Estimates, from a fitted model

Columns: ML-estimated C44 [GPa]; ML-estimated modulus of compression [GPa]; ML-estimated heat conductivity [W/(m K)]; ML-estimated shear modulus [GPa]; ML-estimated linear thermal expansion coefficient [10⁻⁶ K⁻¹]
LuCo2B2C is 60 210 24.0 82 7.7
SnC is 115 140 161 97 4.3
CaZn is 24.2 34 68 17.6 22
VGa2 is 75 110 5.4 75 13
Al0.792Co0.008Ni6.32W0.88 is 129 210 21.5 92 11
Ca2.98Mg0.02Fe1.96Al0.04Si3O12 is 82 160 7.3 89 6.8
Y3N2 is 29.0 120 25.1 56 9
Ti3N4 is 162 250 7.1 153 9
Mg0.91Mn0.09S (Fm-3m, No. 225) is 52 75 3.56 49.6 15
Mn2.43Fe0.47Ca0.1128Sr0.0072Al1.98Si3O12 is 96 180 4.28 97 5.8
ZnFe is 93 120 41.2 52 16
O0.4S0.6 (Fd-3m) is 5.5 8 3.55 5.9 29
K9H3N4 is 6.4 20 2.06 9.5 31
Mn2.49Ca0.01Ga is 72 100 9.1 62 17
TiC0.819N0.091 is 183 240 34.7 191 8
Sr0.982Zn0.018O2H2 is 13.6 33 6.1 20.4 15
La21V8Bi7C12 is 34.3 70 1.78 37.5 10
Mo5GeB2 is 163 270 22.0 139 7.6
ZrC2 is 62 190 33.1 115 7.5
CoAg2As is 37.4 100 12.2 32.6 17
Er2CCl2 (P-3m1, No. 164) is 8.3 40 4.32 24.4 15
NiCd2 (P63/mmc) is 24.5 80 65 28.9 18
Al3Nb0.72La0.28 is 90 110 10.7 86 11
O7Sm2W2 is 71 170 3.47 78 7.4